Output of a DFT surrogate for possibly hypothetical materials (not simulated directly)

* Eu3Zn2AgCl12 [Pm]: ML-r²SCAN+rVV10 hole mass 48 mₑ
* OsSi2P4 [Cc, No. 9]: ML-r²SCAN hole mass 0.72 mₑ
* Cs10HI4Br4Cl [Immm, No. 71]: ML-r²SCAN+rVV10 hole mass 11.2 mₑ
* ordered Sr0.5Ca0.5O [I41/amd, No. 141]: ML-r²SCAN hole mass 1.45 mₑ
* InMoO4 [P2/c]: ML-r²SCAN+rVV10 hole mass 4.5 mₑ
* RbCaPu2VCl12 [Cmc21]: ML-r²SCAN+U+rVV10 hole mass 17.0 mₑ
* LaBiO2Cl2 [P4mm, No. 99]: ML-r²SCAN+rVV10 hole mass 1.97 mₑ
* CsK2PaF8 [I-4m2, No. 119]: ML-r²SCAN hole mass 15.1 mₑ
* TiMo(PO4)3 [R-3, No. 148]: ML-r²SCAN hole mass 10.1 mₑ
* Mg5Si5P2H18O3 [P21, No. 4]: ML-r²SCAN+rVV10 hole mass 3.6 mₑ
* Cs2Al2O(AsO4)2 [P-1]: ML-r²SCAN hole mass 11.5 mₑ
* KBiCdCl6 [P-31c, No. 163]: ML-r²SCAN+rVV10 hole mass 14.4 mₑ
* Cs3K3Y2NpSiS9 [P2/c, No. 13]: ML-r²SCAN hole mass 4.5 mₑ
* FrGaCr2O8 [P1]: ML-r²SCAN hole mass 9.2 mₑ
* RbAgCdS2 [I-4m2, No. 119]: ML-r²SCAN+rVV10 hole mass 0.92 mₑ
* Ca2LuGaSe5 [Cmc21]: ML-r²SCAN hole mass 0.99 mₑ
* KTl8ScTe6 [I4/m, No. 87]: ML-r²SCAN+rVV10 hole mass 0.37 mₑ
* MgMnW2F12 [Pm-3m, No. 221]: ML-r²SCAN+U hole mass 9.1 mₑ
* CsSbCl4 [P2/c, No. 13]: ML-r²SCAN hole mass 3.12 mₑ
* LiNiCoF6 [P42nm, No. 102]: ML-r²SCAN+U hole mass 16.2 mₑ
* LiV10Cl7O13 [Ima2]: ML-r²SCAN hole mass 12.9 mₑ
* ordered ZnTe0.75Se0.25 [P63/mmc, No. 194]: ML-r²SCAN+rVV10 hole mass 0.51 mₑ
* Mn4GeO4(MoO3)Br2 [P21/m, No. 11]: ML-r²SCAN+U+rVV10 hole mass 7.1 mₑ
* YCuOBr2 [Cmme, No. 67]: ML-r²SCAN, averaged at 300 K, over all directions average effective mass of holes 2.07 mₑ